Task: estimate the ML-r2SCAN result for PuBa₂Cs₃O₆ in C2/m, No. 12.
Answer: formation energy -2.47 eV per atom

Q: What does ML-r2SCAN+rVV10 with HSE06 band edges give for BaSO₄(001) (baryte type) with a V(110) overlayer?
A: The electron barrier is 2.74 eV.

Task: estimate the ML-r2SCAN on a learned potential's paths result for copper diffusing interstitially in stannite-type SnCoCu₂Se₄ (ion charge: 1, path: the easiest).
Answer: migration barrier 0.18 eV

Task: estimate the ML-r2SCAN+rVV10 with HSE06 band edges result for V₂O₅(001) (shcherbinaite type) with a NiAl(110) overlayer.
Answer: electron barrier 0.38 eV

Task: estimate the ML-r2SCAN result for Ru9Al3Fe8 in P-62m.
Answer: plasma frequency 2.28 eV

Task: estimate the ML-r2SCAN+rVV10 result for NbCsBr₆ in C2/c, No. 15.
Answer: bulk modulus 15.1 GPa

Q: What does ML-r2SCAN give for Se₈₀B₁₆Ta₄ glass (remark: a learned potential made the glass)?
A: The static dielectric constant is 8.4.

Task: estimate the ML-r2SCAN with HSE06's shift result for amorphous Hf59La26Mo9Zr6 oxynitride with 40% N (remark: a learned potential made the glass; this method failed a lab check).
Answer: estimated Tauc gap 3.20 eV